Estimated by a model fitted to DFT

1. ZnO, C(Zn)–Hf(Zn) pair: ML-predicted DFT-HSE06 (remark: shallow levels aren't counted) (2+/+) level relative to the valence band maximum 2.24 eV
2. monoclinic HfO2 (P21/c), Al on Hf's site next to Te on O's site: ML-estimated DFT-HSE06 (remark: shallow levels aren't counted) (7+/5+) level relative to the valence band maximum 0.59 eV
3. 4H-SiC, Ag(C)–Si(C) pair: ML-estimated DFT-HSE06 (remark: shallow levels aren't counted) (3+/2+) level relative to the valence band maximum 0.28 eV
4. quartz (SiO2) (P3221), Zn(Si)–K(i) pair: estimated DFT-HSE06 (remark: shallow levels aren't counted) (+/0) level relative to the valence band maximum 1.08 eV
5. m-ZrO2, Nb(Zr)–Zr(i) pair: ML-predicted DFT-HSE06 (remark: shallow levels aren't counted) (0/-) level relative to the valence band maximum 4.68 eV
6. cubic C (Fd-3m), Be(C)–Be(C) pair: surrogate DFT-HSE06 (remark: shallow levels aren't counted) (0/-) level relative to the valence band maximum 1.9 eV
7. monoclinic InGaZnO4 (P2/m), Na(Zn)–O(Ga) pair, ordered mixed crystal: surrogate DFT-HSE06 (remark: shallow levels aren't counted) (2+/+) level relative to the valence band maximum 0.1 eV
8. GaN, La(Ga)–Mn(Ga) pair: estimated DFT-HSE06 (remark: shallow levels aren't counted) (0/-) level relative to the valence band maximum 1.84 eV
9. BN (F-43m), La on B's site next to Li on B's site: ML-estimated DFT-HSE06 (remark: shallow levels aren't counted) (2+/+) level relative to the valence band maximum 0.1 eV
10. ceria (CeO2), Sb(Ce)–Si(Ce) pair: ML-predicted DFT-HSE06 (remark: shallow levels aren't counted) (+/-) level relative to the valence band maximum 2.9 eV
11. CuAu-I ordered In0.5Ga0.5As, Zn(Ga)–Ni(i) pair, ordered mixed crystal: estimated DFT-HSE06 (remark: shallow levels aren't counted) (+/0) level relative to the valence band maximum 0.37 eV
12. InP, F(P)–H(i) pair: surrogate DFT-HSE06 (remark: shallow levels aren't counted) (3+/+) level relative to the valence band maximum 0.25 eV